Surrogate-model predictions

Crystal; Space group; Case; Functional; Result
monoclinic zirconium(IV) oxide; P21/c; defect pair of a Ta substitutional on Zr and a Nb substitutional on Zr; surrogate HSE06 hybrid DFT; pair binding energy (positive means attraction) for EF at midgap -0.1 eV
monoclinic hafnium(IV) oxide; -; defect pair of a W substitutional on Hf and a Li substitutional on Hf; surrogate HSE06 hybrid DFT; pair binding energy (positive means attraction) for Li_{Hf}^3- + W_{Hf}^+ → (Li_{Hf}-W_{Hf})^2- 0.99 eV
Cu2O; Pn-3m; Be migration by the interstitial mechanism, cuprite, charge +2; surrogate r2SCAN meta-GGA; migration barrier 0.62 eV
gallium monoarsenide (GaAs); -; defect pair of an O interstitial defect and a N interstitial defect; estimated HSE06 hybrid DFT; pair binding energy (positive means attraction) for N_{i}^- + O_{i}^0 → (N_{i}-O_{i})^- 0.64 eV
magnesium monoxide (MgO); -; defect pair of a Mg-site vacancy and a Sn substitutional on Mg; ML-HSE06 hybrid DFT; pair binding energy (positive means attraction) for Sn_{Mg}^0 + V_{Mg}^2- → (Sn_{Mg}-V_{Mg})^2- 0.34 eV
argutite (germanium(IV) oxide); -; defect pair of a Zn substitutional on Ge and an O-on-Ge antisite; ML-estimated HSE06 hybrid DFT; pair binding energy (positive means attraction) for O_{Ge}^2+ + Zn_{Ge}^- → (O_{Ge}-Zn_{Ge})^+ 1.87 eV
theta-aluminum(III) oxide; C2/m; defect pair of a K interstitial defect and a B substitutional on Al; estimated HSE06 hybrid DFT; pair binding energy (positive means attraction) for neutral pair from neutral constituents 0.4 eV
diamond cubic Si; Fd-3m; F on Si's site next to Pt on Si's site; ML-estimated HSE06 hybrid DFT; pair binding energy (positive means attraction) for neutral pair from neutral constituents 2.08 eV